Neural-network predictions for materials that may not exist (not calculations).

formula & space group & theory & plasma frequency [eV] \\
\hline
ZrNb2C2 & P-3m1, #164 & ML-r2SCAN & 3.82 \\
Ti4Ni5Zn & P4/mmm, #123 & ML-r2SCAN & 4.24 \\
Zr3SbC & Cmcm, #63 & ML-r2SCAN & 3.10 \\
Rh4AuGeC2 & P-6m2, #187 & ML-r2SCAN & 4.36 \\